B32 LiGa(111) deposited on distorted antiperovskite Ca$_{3}$AsN(100) by ML-r2SCAN+rVV10 with HSE06 band edges (remark: this method failed a lab check) → n-SBH 1.02 eV
NiAs-type RhTe(10-10) deposited on rock-salt NiO(100) by ML-r2SCAN+rVV10 with HSE06 band edges (remark: this method failed a lab check) → n-SBH 3.23 eV
Pm-3n Mo3Ga(100) on R-3m Ba3V2O8(0001) by ML-r2SCAN+rVV10 with HSE06 band edges (remark: this method failed a lab check) → n-SBH 0.75 eV
Mn5Si3-type Y$_{5}$Si$_{3}$(0001) deposited on hexagonal MoSe$_{2}$(0001) by ML-r2SCAN+rVV10 with HSE06 band edges (remark: this method failed a lab check) → n-SBH 0.53 eV
cubic ScAs(100) deposited on hexagonal CuScO$_{2}$(11-20) by ML-r2SCAN+rVV10 with HSE06 band edges (remark: this method failed a lab check) → n-SBH 1.71 eV
orthorhombic Ru$_{4}$Si$_{3}$(001) deposited on monoclinic ScNbO$_{4}$(110) by ML-r2SCAN+rVV10 with HSE06 band edges (remark: this method failed a lab check) → n-SBH 1.11 eV
Fm-3m Pt(111) on I-42d AgInS2(101), fit 4 by ML-r2SCAN+rVV10 with HSE06 band edges (remark: this method failed a lab check) → n-SBH 0.38 eV
rock-salt NbN(100) deposited on orthorhombic Al$_{4}$CO$_{4}$(110) by ML-r2SCAN+rVV10 with HSE06 band edges (remark: this method failed a lab check) → n-SBH 2.02 eV
hexagonal YSi$_{2}$(10-11) deposited on cubic CoCr$_{2}$O$_{4}$(100) by ML-r2SCAN+rVV10 with HSE06 band edges (remark: this method failed a lab check) → n-SBH 1.84 eV
cubic TaN(100) deposited on cubic SiC$_{2}$N$_{4}$(100) by ML-r2SCAN+rVV10 with HSE06 band edges (remark: this method failed a lab check) → n-SBH 2.95 eV
P42/mnm IrO2(100) on I4/mmm Ca4Bi2O(001) by ML-r2SCAN+rVV10 with HSE06 band edges (remark: this method failed a lab check) → n-SBH 1.11 eV
Fm-3m LaMg3(100) on P-4m2 Ga2AsP(001) [zincblende (100)], fit 4 by ML-r2SCAN+rVV10 with HSE06 band edges (remark: this method failed a lab check) → n-SBH 0.92 eV
cubic TiW(111) [bcc (111)] deposited on cubic AlP(100) by ML-r2SCAN+rVV10 with HSE06 band edges (remark: this method failed a lab check) → n-SBH 0.69 eV
hexagonal TaS$_{2}$(0001) deposited on cubic ZnSe(110) by ML-r2SCAN+rVV10 with HSE06 band edges (remark: this method failed a lab check) → n-SBH 2.02 eV
tetragonal Pt$_{2}$Si(101) deposited on trigonal Se(10-10) by ML-r2SCAN+rVV10 with HSE06 band edges (remark: this method failed a lab check) → n-SBH 0.91 eV
CsCl-type PrMg(100) deposited on cubic KHgF$_{3}$(100) by ML-r2SCAN+rVV10 with HSE06 band edges (remark: this method failed a lab check; 4f levels left out) → n-SBH -0.28 eV
α-Tl(10-10) deposited on orthorhombic La$_{4}$O$_{4}$Se$_{3}$(100) by ML-r2SCAN+rVV10 with HSE06 band edges (remark: this method failed a lab check) → n-SBH 0.61 eV
I4/mcm Mo2B(001) on P-4m2 HgCdTe2(100) [zincblende (110)] by ML-r2SCAN+rVV10 with HSE06 band edges (remark: this method failed a lab check) → n-SBH -0.57 eV
rock-salt NbN(100) deposited on orthorhombic PbCl$_{2}$(101) by ML-r2SCAN+rVV10 with HSE06 band edges (remark: this method failed a lab check) → n-SBH 0.47 eV
cubic NiAl(110) deposited on wolframite-type InNbO$_{4}$(010) by ML-r2SCAN+rVV10 with HSE06 band edges (remark: this method failed a lab check) → n-SBH 0.92 eV
hexagonal Mg(0001) deposited on PbFCl-type LaSF(001) by ML-r2SCAN+rVV10 with HSE06 band edges (remark: this method failed a lab check) → n-SBH -0.30 eV
tetragonal ZrH$_{2}$(101) deposited on rhombohedral Ga$_{2}$O$_{3}$(0001) by ML-r2SCAN+rVV10 with HSE06 band edges (remark: this method failed a lab check) → n-SBH 0.79 eV
hexagonal LiPd(10-11) deposited on cubic AlP(110) by ML-r2SCAN+rVV10 with HSE06 band edges (remark: this method failed a lab check) → n-SBH 0.72 eV
hexagonal Ru(10-10) deposited on tetragonal Ba$_{2}$SnO$_{4}$(001) by ML-r2SCAN+rVV10 with HSE06 band edges (remark: this method failed a lab check) → n-SBH 0.92 eV